| Crystal | Symmetry | Case | Method | Remark | Result |
|---|---|---|---|---|---|
| TeTa6Nb5 | Immm | - | ML-DFT (r2SCAN) | - | volume 18.4 Å³/atom |
| La$_{2}$Rh$_{2}$Sb | Immm, no. 71 | - | ML-DFT (r2SCAN) | - | width of hyperbolic range 0.037 eV |
| LiBS$_{4}$O$_{14}$ | P2$_{1}$/c, no. 14 | - | ML-hybrid DFT (HSE06) | - | predicted least direct gap 8.01 eV |
| Sc$_{3}$Ni$_{6}$Pb$_{5}$ | Immm, no. 71 | - | ML-DFT (r2SCAN) | - | resistivity times mean free path along best axis 13.5 ×10⁻¹⁶ Ω m² |
| Mg$_{4}$Ga$_{2}$Al$_{5}$ | P2/m, no. 10 | - | ML-DFT (r2SCAN) | - | unscreened plasma energy of free electrons 7.56 eV |
| Sr$_{2}$PtPd$_{3}$Sn$_{4}$ | P$\bar{4}$m2, no. 115 | - | ML-DFT (r2SCAN) | - | lowest plasma frequency 3.00 eV |
| In0.1875Al0.8125Sb/InSb on InSb(110) | - | - | ML-HSE06+SOC | - | predicted first layer's gap 0.69 eV |
| CaZrRh$_{2}$ | P4/mmm, no. 123 | - | ML-DFT (r2SCAN) | - | highest plasma frequency 4.61 eV |
| Mg$_{3}$RhZn | Pmmn, no. 59 | - | ML-DFT (r2SCAN) | - | permittivity at 633 nm (ε1) -8.1 |
| Ca$_{3}$Al$_{9}$Sb$_{2}$ | Immm, no. 71 | - | ML-DFT (r2SCAN) | - | plasmonic quality −ε1/ε2 at 633 nm 0.22 |
| LiTaO$_{3}$(11$\bar{2}$0) covered by Pt(111) | - | - | ML-r2SCAN+rVV10 | this method failed a lab check | work of adhesion (at most twice the metal's surface energy) 1.31 J/m² |
| BaLaAlSiO$_{6}$ | F$\bar{4}$3m, no. 216 | - | ML-DFT (r2SCAN) | - | highest phonon frequency 789 cm-1 |
| CaNiO$_{2}$ | Pmmm, no. 47 | - | ML-r2SCAN+U | - | magnetic moment 0.000 μB/atom |
| Ba2Mg3Zn4Al | P-4m2 | - | ML-DFT (r2SCAN) | - | interband ε2 (1.5 eV) 21.3 |
| LaMnC | C2/m, no. 12 | - | ML-DFT (r2SCAN) | - | Curie Weiss temperature -104 K |
| Nb$_{9}$B$_{9}$Ru$_{3}$C$_{2}$ | Cmc2$_{1}$, no. 36 | - | ML-DFT (r2SCAN) | - | log moment slope with log volume 5.28 |
| Y2NiGe2 | P-6m2 | - | ML-DFT (r2SCAN) | - | resistivity times mean free path 21.0 ×10⁻¹⁶ Ω m² |
| Zr(CH$_{3}$)Br$_{3}$ | P$\bar{1}$, no. 2 | - | ML-r2SCAN and r2SCAN+rVV10 | - | birefringence 0.136 |
| Mn$_{6}$Zn$_{2}$Te | P$\bar{6}$2m, no. 189 | - | ML-DFT (r2SCAN) | - | bulk over shear modulus 2.03 |
| Na$_{2}$PdF$_{6}$ | P$\bar{3}$1m, no. 162 | - | ML-DFT (r2SCAN) | - | longitudinal sound speed 4.07 km/s |
| Ga$_{12}$CoSi$_{16}$Ir$_{15}$ | Pm$\bar{3}$m, no. 221 | - | ML-DFT (r2SCAN) | - | log moment slope with log volume 2.35 |
| K$_{2}$UBrSe$_{4}$ | P2/m, no. 10 | - | ML-r2SCAN+rVV10 | - | largest spin moment within a sphere 1.24 μB |
| Ge$_{4}$Ni$_{2}$O | Fd$\bar{3}$m, no. 227 | neutral Ge-site vacancy ($\mathrm{V_{Ge}}$), in the germanium-rich limit | ML-DFT (r2SCAN) | - | change of net moment 0.00 μB |
| LiCaGaN$_{2}$ | C2/m, no. 12 | - | ML-DFT (r2SCAN) | - | Debye temperature 644 K |